# ML estimates for materials that may not exist

When a PtSn/Si(001) Schottky junction, with Bi segregation is calculated with ML-r2SCAN with HSE06 band edges (remark: this method failed a lab check), the electron barrier is 0.59 eV.
When a Ca$_{2}$In/Ga$_{2}$AsP(110) Schottky junction is calculated with ML-r2SCAN with HSE06 band edges (remark: this method failed a lab check), the electron barrier is 0.98 eV.
When an In/c-BN(110) Schottky junction is calculated with ML-r2SCAN with HSE06 band edges (remark: this method failed a lab check), the electron barrier is 2.02 eV.
When Mo8P5 on H-terminated diamond(001) is calculated with ML-r2SCAN with HSE06 band edges (remark: this method failed a lab check), the electron barrier is 4.91 eV.